Learned estimates of DFT results for known or invented materials (not first-principles results).

crystal	symmetry	case	functional	result
Sr2Cu2O5	Pnma	-	ML-r2SCAN+U	vibrational free energy at 600 K -76 meV per atom
Ti4Pd3Ni	R-3m	-	ML-DFT (r2SCAN)	hyperbolic bandwidth 0.00 eV
Al1 K1 Se2	Fddd	temp. 300 K	ML-r2SCAN+rVV10	frequency at 50% cumulative lattice thermal conductivity 63 1/cm
Mn3 Ru1 Sn2	P4/mmm	-	ML-DFT (r2SCAN)	interband part of Im ε(ω) at a photon energy of 1.5 eV 29
La5ZnGa2	I4/mcm	-	ML-DFT (r2SCAN)	B/G 2.6
Mg3 S4 Sr1	Cmmm	-	ML-DFT (r2SCAN)	vibrational free energy at 600 K -125 meV per atom
Y3Ni2PdZr3	Amm2	-	ML-DFT (r2SCAN)	second-order elastic constant C33 129 GPa
Cu6 Si1 Zn1 (111)	Fm3̄m	-	ML-DFT (r2SCAN)	mean of the two principal surface stresses (tension positive) 2.3 N/m